Predictions of a model fitted to DFT for materials that may not exist.

## W₂O₃(PO₄)₂ (space group Pnma, No. 62), Sb incorporated on the W sublattice (Sb_{W})
ML-HSE06 results
remark: further charges may be stable
transition level ε(0/−) measured from the VBM: 2.8 eV

## ZrB2 on GaN(000-1)
ML-r²SCAN results
specific interfacial energy: 0.5 J/m2

## TlCuMg₁₂S₁₄ (space group P1, No. 1)
ML-r2SCANh results
predicted E_g: 1.8 eV

## two-layer SnV
ML-r2SCAN+rVV10 results
remark: this method failed a lab check
separation work: 0.41 J/m2

## half-Heusler ZrPtSn
ML-r²SCAN results
isotopically pure average lattice thermal conductivity at 300 K (r2SCAN, BTE): 17 W/m·K

## GaS(0001)/SiB₃(100) heterointerface
ML-r2SCAN+rVV10 with HSE06 band edges results
valence band discontinuity ΔE_v (positive if higher in GaS): 0.1 eV

## BiAl₂N₃ (space group P6, No. 168), N on the Al site (N_{Al})
ML-HSE06 results
remark: further charges may be stable
transition level ε(+/0) measured from the VBM: 1.4 eV

## C₁₄H₁₂S₆ (space group C2/c, No. 15)
ML-r2SCAN+rVV10 results
formation energy per atom: 0.1 eV atom⁻¹

## SrMnTaO₅ (space group Cc, No. 9)
ML-r2SCAN+U results
modulus of rigidity: 68 GPa

## Mg₂AgSn (space group P2₁/m, No. 11)
ML-r²SCAN results
formation energy per atom: -0.1 eV atom⁻¹

## Y2Pd2GeP (space group P-6m2)
ML-r²SCAN results
plasma frequency: 3.9 eV

## Be2GeS4 (space group Pnma), Ge on S's site
ML-HSE06 results
remark: further charges may be stable
transition level ε(+/0) measured from the VBM: 1.6 eV

## As2Se5 (space group P21/c), (112) surface, from the bulk band edges
ML-r²SCAN results
valence band maximum below the vacuum level: 5.6 eV

## amorphous Ti66S34 oxide
ML-r2SCAN+rVV10 results
remark: a learned potential made the glass
Young's modulus E: 73 GPa

## Zn(101̄0)/SnSe₂ monolayer junction
ML-r2SCAN+rVV10 results
rigid work of separation: 0.6 J/m2

## Tl₂₁O₂₄N₅ (space group C2, No. 5)
ML-HSE06 results
predicted E_g: 1.3 eV

## V₂O₅(001)/GeAsSe(001) heterointerface
ML-r2SCAN+rVV10 with HSE06 band edges results
valence band discontinuity ΔE_v (positive if higher in V₂O₅): -2.1 eV

## Ba₂MnF₆ (space group Pmna, No. 53)
ML-r2SCAN+U and HSE06 results
static dielectric constant: 11

## β-(Al₀.₃₇₅Ga₀.₆₂₅)₂O₃/β-Al₁.₂₅Lu₀.₂₅Ga₀.₅O₃, pseudomorphic on β-Ga₂O₃(001)
an ML model of a dielectric-dependent hybrid with spin–orbit coupling results
remark: this method failed a lab check
conduction band discontinuity ΔE_c (positive if higher in β-Al₁.₂₅Lu₀.₂₅Ga₀.₅O₃): 0.6 eV

## Mg(101̄0)/GaTe monolayer junction
ML-r2SCAN+rVV10 results
rigid work of separation: 0.3 J/m2

## AuScS₂ (space group P2/c, No. 13), (001) surface plane
ML-r2SCAN+rVV10 results
valence band maximum below the vacuum level: 6.1 eV

## Hg₃As₄O₁₂Br₂ (space group P1̄, No. 2)
ML-r2SCAN+rVV10 results
modulus of rigidity: 21 GPa

## SrBi₂O₄(100)/Ca₂ZnN₂(001) stack
ML-r2SCAN+rVV10 results
remark: this method failed a lab check
interface separation energy: 0.5 J/m2

## amorphous Hf₀.₇Nd₀.₃O₁.₈₅/GaN
ML-r2SCAN with hybrid band edges results
remark: a learned potential made the glass; this method failed a lab check; 4f levels left out
conduction band offset (barrier for electrons): 1.8 eV